{"formula": "amorphous calcium oxide/gallium nitride insulator-semiconductor interface", "xc": "ML-r²SCAN with hybrid band edges", "remark": "a learned potential made the glass; this method failed a lab check", "electron barrier height [eV]": 1.0}
{"formula": "tetragonal intermetallic ScCo2Pt", "sg": "#139", "case": "(213) surface", "xc": "ML-DFT (r2SCAN)", "H adsorption energy (r2SCAN) [eV]": -0.8}
{"formula": "rhombohedral Ga2Rb3Sb3Te8", "sg": "#161", "xc": "ML-hybrid DFT (HSE06)", "predicted band gap E_g [eV]": 1.4}
{"formula": "melt-quenched amorphous Ge–Te–Se–S (46 at.% Ge, 15 at.% Te, 15 at.% Se and 24 at.% S)", "xc": "ML-r²SCAN+rVV10", "remark": "a learned potential made the glass", "E [GPa]": 28}
{"formula": "monoclinic zirconium hafnium carbide Zr2Hf2C3", "sg": "#12", "case": "neutral vacant carbon site (Va_C), C-rich growth conditions", "xc": "ML-DFT (r2SCAN)", "formation energy [eV]": 2.7}
{"formula": "hexagonal intermetallic Ba3IrCu2Al3", "sg": "#189", "xc": "ML-DFT (r2SCAN)", "shear modulus of elasticity [GPa]": 16}
{"formula": "junction between Ga0.4375Al0.5625As and In0.8125Al0.1875As0.875Sb0.125 (substrate: InAs(001))", "xc": "ML-HSE06 + SOC", "remark": "this method failed a lab check", "VBO (Al0.5625Ga0.4375As relative to In0.8125Al0.1875As0.875Sb0.125) [eV]": 0.0}
{"formula": "SiO2/HfO2 (amorphous, oxide dipole layer with Po/Mo = 75/25)", "xc": "ML-DFT (r2SCAN)", "remark": "a learned potential made the glass; this method failed a lab check; the HfO2 is largely crystalline", "threshold-voltage change (ΔV_TH) [V]": -0.86}
{"formula": "orthorhombic NaCN2H", "sg": "#57", "xc": "an ML model of an optimally tuned hybrid", "predicted band gap E_g [eV]": 7.4}
{"formula": "I4/mcm CsN3(112) on P-1 CaGe2O5(100)", "xc": "ML-r²SCAN+rVV10 with HSE06 band edges", "VBO (CsN3 relative to CaGe2O5) [eV]": 1.3}
{"formula": "monoclinic strontium calcium tin nitride Sr2CaSn2N2", "sg": "#11", "case": "(101) surface", "xc": "ML-DFT (r2SCAN)", "WF [eV]": 2.9}
{"formula": "melt-quenched amorphous AlSiLaOx (Al:Si:La = 54:24:22)", "xc": "an ML model of a learned potential", "volumetric mass density [g/cc]": 3.7}
{"formula": "R-3m Ge4As2Te7(0001) on F-43m TbNiSb(110)", "xc": "ML-r²SCAN+rVV10 with HSE06 band edges", "remark": "4f levels left out", "VBO (Ge4As2Te7 relative to TbNiSb) [eV]": 0.1}
{"formula": "melt-quenched amorphous LaTaSiOx (La:Ta:Si = 62:29:9)", "xc": "ML-r²SCAN+rVV10", "remark": "a learned potential made the glass", "volumetric mass density [g/cc]": 6.6}
{"formula": "rhenium(0001) bonded to B-ended vanadium diboride (0001) (aluminium diboride type)", "xc": "ML-r²SCAN+rVV10", "remark": "this method failed a lab check", "ideal work of separation (W_sep) [J m-2]": 5.1}
{"formula": "nickel arsenide (10-10)/hexagonal boron nitride (0001)", "xc": "ML-r²SCAN+rVV10", "remark": "this method failed a lab check", "separation work [J m-2]": 0.3}
{"formula": "TaNi2 on boron arsenide (110)", "xc": "ML-r²SCAN with HSE06 band edges", "remark": "this method failed a lab check", "Φ_Bn [eV]": 1.5}
{"formula": "AgMg(110) on ZnTiO3(10−14) (ilmenite structure)", "xc": "ML-r²SCAN+rVV10 with HSE06 band edges", "Φ_Bn [eV]": 0.9}
{"formula": "BaK2S2", "sg": "Pnma", "xc": "ML-DFT (r2SCAN)", "ε_s": 9}
{"formula": "In2AlAs3", "sg": "I-4m2", "case": "As on In's site", "xc": "ML-r²SCAN+rVV10 with HSE06 band edges", "remark": "further charges may be stable", "(+1/0) donor level above the valence band [eV]": 0.7}
{"formula": "melt-quenched amorphous As–Sb–Se–S (17 at.% As, 35 at.% Sb, 31 at.% Se and 17 at.% S)", "xc": "ML-r²SCAN with HSE06's shift", "remark": "a learned potential made the glass; this method failed a lab check", "predicted optical gap E_opt from Tauc extrapolation [eV]": 1.1}
{"formula": "orthorhombic GeHLa", "sg": "#62", "case": "(101) surface", "xc": "ML-DFT (r2SCAN)", "WF [eV]": 3.2}
{"formula": "trigonal cesium actinium vanadium oxide Cs3AcV2O8", "sg": "#164", "xc": "ML-DFT (r2SCAN)", "ε_s": 12}
{"formula": "CuAu(101) bonded to B-ended scandium diboride (0001) (aluminium diboride type)", "xc": "ML-r²SCAN+rVV10", "remark": "this method failed a lab check", "ideal work of separation (W_sep) [J m-2]": 3.4}